To the reader: each result here is what a machine-learned model estimates the named functional would give, not a calculation or measurement. Some random noise has been added.

At the ML-r2SCAN level, the segregation energy per atom (most stable interface position minus a position inside the semiconductor) for the Au_i defect where W2B (relaxed from COD 1511333) meets Ge(110) (remark: an idealized interface) is about -2.7 eV.
Note on Sb at a site normally held by Se and interstitial Zr side by side in ZnSe: neutral binding energy (referenced to the two isolated neutral defects, positive if pairing is favoured) with ML-HSE06 is 3.2 eV.
Checked the ML-HSE06 neutral complex binding energy for one H atom in an interstitial position next to La at a site normally held by Si in Si (Fd-3m) and got 2.48 eV.
In the case of one C atom in place of a host Si atom where HfGe meets Si(001) (remark: an idealized interface), the segregation energy per dopant atom from ML-r2SCAN is -1.6 eV.
Note that the ML-HSE06 neutral-pair binding energy (positive when the pair is more stable than its separate neutral parts) for the 1NN complex of substitutional Cr on the Al site with the Cl_i defect in wurtzite AlN is 1.1 eV.
ML-HSE06 predicts the trap binding energy (last interstitial only, all species neutral, positive if trapped) for the Sn4V cluster in silicon with the Ag interstitial attached to be 1.6 eV.
